# Properties predicted by machine learning for known or invented materials (not calculations)

Formula & Space group & Method & Unscreened plasma frequency [eV] \\
\hline
Y2Ru5Zn5 intermetallic & #47 & ML-DFT-r2SCAN & 4.02 \\
Li2CdSn intermetallic & #225 & ML-DFT-r2SCAN & 7.00 \\
Au2In2Mg3Pd4Sr3 & #35 & ML-DFT-r2SCAN & 3.95 \\
Bi2Ca3GaSb5Si2 & #47 & ML-r2SCAN+rVV10 & 4.97 \\